Neural-network predictions for known or invented materials

monoclinic Y2Hf3 (110) in P2_1/m, No. 11
functional: ML-DFT-r2SCAN
γ_surf: 1.35 J/m^2

tetragonal Ir4Cu3Ge in I4/mmm, No. 139
functional: ML-DFT-r2SCAN
estimated bandgap: 0.00 eV

CrB-type NbB(111)–Ag(001) interface
functional: ML-r2SCAN+rVV10
remark: this method failed a lab check
work of interfacial separation per unit area: 2.50 J/m^2

tetragonal VSeI in I-4m2, No. 119
functional: ML-r2SCAN+rVV10
hole effective mass m_h*: 2.78 m₀

trigonal TiPd22RhSe16 in P-3, No. 147
functional: ML-DFT-r2SCAN
estimated bandgap: 0.00 eV

Fe5Cu8Ir9Pt4 in P4/mmm
functional: ML-DFT-r2SCAN
estimated bandgap: 0.00 eV

hexagonal C(0001)/KF(100) contact
functional: ML-r2SCAN+rVV10 with HSE06 band edges
remark: this method failed a lab check
Schottky barrier Φ_n: 5.03 eV

bixbyite-type Sc2O3(110)–CuZn(110) interface
functional: ML-r2SCAN+rVV10 with HSE06 band edges
Schottky barrier Φ_n: 2.29 eV

Au(111) contact to ML BiOI
functional: ML-r2SCAN+rVV10
unrelaxed separation energy per unit area: 0.43 J/m^2

anti-CdI2-type Nb2C(01−11)–Co(0001) interface
functional: ML-r2SCAN+rVV10
remark: this method failed a lab check
work of interfacial separation per unit area: 3.97 J/m^2

triclinic Na4MnSiSe5S in P-1, No. 2
functional: ML-r2SCAN+rVV10
average linear thermal expansion coefficient at 300 K: 26.3 ppm/K

Si0.7B0.15Al0.1Zr0.05O1.875 glass
functional: ML-DFT-r2SCAN
remark: a learned potential made the glass
ε(0): 4.30

calcite-type CaCO3(10−14)–Ce(001) interface
functional: ML-r2SCAN+rVV10 with HSE06 band edges
Schottky barrier Φ_n: 2.03 eV

Cd0.9375Mg0.0625Te/In0.75Al0.25Sb interface, coherently strained to (110)-oriented AlSb
functional: ML-HSE06 + spin-orbit coupling
remark: this method failed a lab check
CBM of the second layer relative to the first layer: -0.03 eV

monoclinic C8H20N2NiO6 in P2_1/c, No. 14, Mg-for-C substitution (MgC)
functional: ML-r2SCAN with HSE06 band edges
remark: further charges may be stable
ε(0/-) − E_v: 2.89 eV

monoclinic Sc3AlN4 in Cm, No. 8, native N interstitial (N(i))
functional: ML-r2SCAN with HSE06 band edges
remark: further charges may be stable
ε(+/0) − E_v: 1.11 eV

monoclinic SrZnIn (001) in C2/m, No. 12
functional: ML-DFT-r2SCAN
γ_surf: 0.56 J/m^2

KTa0.5Nb0.5O3/PbSnO3 on SrTiO3(001)
functional: an ML model of a dielectric-dependent hybrid + spin-orbit coupling
remark: this method failed a lab check
CBM of the second layer relative to the first layer: 0.47 eV

In0.875Ga0.125As/Al0.8125Ga0.1875As interface, coherently strained to (001)-oriented GaAs
functional: ML-HSE06 + spin-orbit coupling
remark: this method failed a lab check
VBM of the first layer relative to the second layer: 0.74 eV

Ag with Tl in solid solution (600 K)
functional: ML-DFT-r2SCAN
Gibbs free energy of grain boundary segregation: -0.24 eV

AgSeO3 in C2/m, (10-1) surface
functional: ML-DFT-r2SCAN
γ_surf: 0.19 J/m^2

rhombohedral RhS2Br12 in R-3m, No. 166
functional: ML-r2SCAN+rVV10
E_f: -0.13 eV/atom

Ca2GeO4 in Pna21, Sb on Ge's site
functional: ML-r2SCAN with HSE06 band edges
remark: further charges may be stable
ε(+/0) − E_v: 3.60 eV

Ba3Sc4O9 in P63/m, Sc and Ba on each other's sites, charge: 0
functional: ML-DFT-r2SCAN
E_f (close antisite pair): 3.24 eV

trigonal Al2Si3N6 in P312, No. 149, temperature: 300
functional: ML-DFT-r2SCAN
isotopically pure average lattice thermal conductivity at 300 K (r2SCAN, BTE): 105 W m-1 K-1

SrGeO3/KTa0.5Nb0.5O3 interface, coherently strained to (001)-oriented NdGaO3
functional: an ML model of a dielectric-dependent hybrid + spin-orbit coupling
remark: this method failed a lab check
VBM of the first layer relative to the second layer: 0.29 eV

orthorhombic Al4H4SO3 in Pnma, No. 62
functional: ML-r2SCAN+rVV10
estimated bandgap: 4.54 eV

SiO2/TlW interface
functional: ML-DFT-r2SCAN
remark: a learned potential made the glass; this method failed a lab check
EWF: 3.84 eV

Nb2O5(100)/MnTiO3(01-12)
functional: ML-r2SCAN+rVV10
remark: this method failed a lab check
interface separation energy: 2.35 J/m^2

monoclinic C4Y5Ga2 in C2/m, No. 12
functional: ML-DFT-r2SCAN
plasma frequency: 2.32 eV

δ-MoN-type MoN(0001)–Ba(110) interface
functional: ML-r2SCAN+rVV10
remark: this method failed a lab check
work of interfacial separation per unit area: 2.48 J/m^2

Si0.36B0.33Zn0.31O1.525 glass
functional: ML-r2SCAN+rVV10
remark: a learned potential made the glass
Young's modulus E: 55 GPa